orthorhombic BaLaAgTe3(011) surface (Cmcm, orthorhombic), from the bulk band edges by ML-r²SCAN+rVV10 => valence band maximum below the vacuum level 5.37 eV
orthorhombic SbAsSe3 (Pnma, orthorhombic) by ML-DFT (r2SCAN) => r2SCAN electronic dielectric constant 17.7
Ni3Sn4/Si(100) interface by ML-r²SCAN with HSE06 band edges (remark: this method failed a lab check) => Schottky barrier to the conduction band 0.60 eV
CoPd8 (I4/mmm) by ML-DFT (r2SCAN) (remark: without LO-TO splitting) => highest phonon wavenumber at q = 0 (without LO–TO splitting) 216 cm-1
cubic Ho2O3(111) surface (Ia-3, cubic), from the bulk band edges by ML-DFT (r2SCAN) (remark: 4f levels left out) => valence band maximum below the vacuum level 6.23 eV
hexagonal LaMgGe4(20-23) surface (P6/mmm, hexagonal) by ML-DFT (r2SCAN) => WF 3.90 eV
cubic Mg3SnNb(310) surface (Pm-3m, cubic) by ML-DFT-PBEsol => WF 3.79 eV
tetragonal NbSi2(112) surface (I4/mmm, tetragonal) by ML-DFT (r2SCAN) => WF 4.25 eV